Learned estimates of DFT results for materials that may not exist (not first-principles results).

With ML-r²SCAN, we obtain for MoCo2Be4 [Immm] a resistivity at 300 K of 16.4 μΩ cm.
Calculations on FrIBr$_{2}$ [#166] (300 K) with ML-r2SCAN+rVV10 yield an isotopically pure lattice thermal conductivity of 0.46 W/(m K).
Calculations on P42/mnm MoO2(101) on C2/c GdNbS4(010) with ML-r2SCAN+rVV10 with HSE06 band edges (remark: this method failed a lab check; 4f levels left out) yield an electron barrier of 0.23 eV.
With ML-HSE06, we obtain for the (001) surface of InGa4Sb5 [Imm2] (from the bulk band edges) an ionization potential of 4.55 eV.